- SrTiO₃/KSbSe₃ heterostructure, pseudomorphic on LaInO₃(001): an ML model of a dielectric-dependent hybrid + spin-orbit coupling (remark: this method failed a lab check) VBO (SrTiO₃ relative to KSbSe₃) 0.15 eV
- rhombohedral Rh₂(GeO₃)₃ (space group R3), (022̄1) surface: ML-r2SCAN DFT-r2SCAN H₂O adsorption energy -1.96 eV
- monoclinic BaSr₃In₄GaCu₃ (space group Cm): ML-r2SCAN r2SCAN plasma frequency 3.11 eV
- tetragonal RhCuPd₂ (space group P4mm): ML-r2SCAN Drude plasma energy ħΩ_p 5.87 eV
- LiCl (001) (rock salt structure)–NiAl (110) interface: ML-r²SCAN+rVV10 (remark: this method failed a lab check) work of separation W_sep 0.25 J/m^2
- monoclinic LaFeN₂ (space group C2/c): ML-r2SCAN directionally averaged lattice thermal conductivity κl at 300 K for a monoisotopic composition (Peierls–Boltzmann equation, r2SCAN) 5.3 W m-1 K-1
- ZnSiN₂ (010) (Pna2₁) grown on FeP₂ (010) (Pnnm): ML-r²SCAN+rVV10 with HSE06 band edges VBO (ZnSiN₂ relative to FeP₂) -1.47 eV
- amorphous Si₀.₅₈Ta₀.₂₅Y₀.₁₇O₂.₀₄: an ML model of a learned potential dens. 4.02 g/cc